Values estimated by a neural network for materials that may not exist (not simulated directly).

## Ccce AuSn4(001) on P4/nmm CaHCl(001), fit 2
ML-r2SCAN+rVV10 with HSE06 band edges results
remark: this method failed a lab check
hole barrier: 3.07 eV

## Fm-3m Pd(110) on Pcca BiGaO3(001)
ML-r2SCAN+rVV10 with HSE06 band edges results
remark: this method failed a lab check
hole barrier: 1.81 eV

## film of LaNi₂ (110) on ZnPtF₆ (12-32)
ML-r2SCAN+rVV10 with HSE06 band edges results
remark: this method failed a lab check
hole barrier: 3.47 eV

## Fm-3m Pb(110) on C2/m MgV2O6(001)
ML-r2SCAN+rVV10 with HSE06 band edges results
remark: this method failed a lab check
hole barrier: 3.36 eV

## film of CoGa (110) on AlO₂H (100)
ML-r2SCAN+rVV10 with HSE06 band edges results
remark: this method failed a lab check
hole barrier: 4.07 eV

## film of Co₂FeAl (111) on NaNO₃ (0001)
ML-r2SCAN+rVV10 with HSE06 band edges results
remark: this method failed a lab check
hole barrier: 4.14 eV

## film of hexagonal NbN (10-10) on HgP₂ (100) (Pna2₁)
ML-r2SCAN+rVV10 with HSE06 band edges results
remark: this method failed a lab check
hole barrier: 0.53 eV

## film of CoPt (101) on CaMg₂Bi₂ (0001)
ML-r2SCAN+rVV10 with HSE06 band edges results
remark: this method failed a lab check
hole barrier: 0.05 eV